Estimates, from a fitted model

# ML-estimated band gap [electron volts]; ML-estimated highest Γ-point phonon frequency [cm⁻¹]; ML-estimated enthalpy of formation ΔH_f [eV per atom]
YbBi0.04Al0.96O3 (Pnma) | 3.73 748 -3.58
BaAg₀.₀₅Cu₁.₉₅Se₂ | 1.68 204 -1.01
Sc₂Se₀.₁₂S₂.₈₈ | 2.03 376 -2.17
K₂Ca₀.₉Sr₀.₁Se₂O₈ | 4.96 908 -1.78
GdSb₂N₄Cl | 2.05 829 -0.44
AlC₄NO₁₀ | 5.62 2232 -1.44
Ca₃TaGa₃Ir₂S₂.₈O₁₁.₂ | 2.10 797 -2.15
MnCu₂SnO₄ (Pmn2₁, #31) | 1.41 653 -1.39